Rough figures, taken from calculations and perturbed at random.

Approximate r2SCAN | zinc substituted for gallium or indium at the interface between In$_{0.5}$Ga$_{0.5}$As and the InP(001) substrate (1.43×10¹⁴/cm²) | segregation energy E$_{seg}$ from the InP interior | about -0.24 eV
Approximate r2SCAN puts the upper-bound migration barrier for 3D percolation for Zn migration by the interstitial mechanism in BeO (P63mc, wurtzite, charge 0) at about 2.17 eV.
Approximate r2SCAN puts the solute segregation energy ΔE$_{seg}$ referenced to a bulk-like site in Si for Sn_Ge or Sn_Si at the Si$_{0.5}$Ge$_{0.5}$/Si(001) interface (0.84×10¹⁴/cm²) (remark: the alloy is an ordered stand-in) at about -0.03 eV.
In this work, the upper-bound migration barrier for 3D percolation for P$_{\mathrm{i}}$ diffusion in WSe$_2$ (P6$_3$/mmc, bulk 2H, charge state +1) (remark: r2SCAN's barrier changed by +0.12 eV from the smaller supercell to the larger, so it may not be converged in the cell's size; At the lowest form or the saddle a carrier is only weakly bound, and spreads over much of the supercell) at the approximate r2SCAN level is 1.96 eV.
According to approximate r2SCAN, the band line-up shift (Si$_{0.75}$Ge$_{0.25}$ minus Si) for Sn_Ge or Sn_Si at the Si$_{0.75}$Ge$_{0.25}$/Si(001) interface (1.69×10¹⁴/cm²) (remark: the alloy is an ordered stand-in) equals -0.01 eV.
In the case of the Ga$_{0.8}$Zr$_{0.2}$O$_{0.97}$N$_{0.42}$–4H-SiC interface (remark: a learned potential made the glass), the hole barrier height from approximate r2SCAN with hybrid band edges is 1.5 eV.
The value we adopt for the approximate HSE06 metastable transition level ε(-2/-3) measured from the VBM of a nearest-neighbor N$_{\mathrm{i}}$–Y$_{\mathrm{Al}}$ pair in wurtzite AlN (P6$_3$mc) is about 4.17 eV.
Note on the GaP/Si(001) heterojunction with Sb replacing an interfacial Si atom (0.84×10¹⁴/cm²): solute segregation energy ΔE$_{seg}$ referenced to a bulk-like site in Si with approximate r2SCAN is -0.04 eV.
The approximate r2SCAN number for the migration barrier for 3D diffusion of Al migration by the interstitial mechanism in SiC (F-43m, 3C, charge +3) is about 3.34 eV.
Evaluating the transition level ε(+4/+3) measured from the VBM for a nearest-neighbor N$_{\mathrm{O}}$–Al$_{\mathrm{Hf}}$ pair in monoclinic HfO$_2$ (remark: Al_Hf–N_O(+4) has rearranged away from the named sites) with approximate HSE06 gives about 0.65 eV.
Turning to CaFI/cadmium bromide bilayer, the approximate r2SCAN+rVV10 with HSE06 band edges CBO (top layer − the bottom layer) amounts to 1.45 eV.
The approximate r2SCAN+rVV10 with HSE06 band edges prediction for the VBO (film − the substrate) of Pnma CaSnO3(010) on I41/a SrWO4(001) is 1.01 eV.
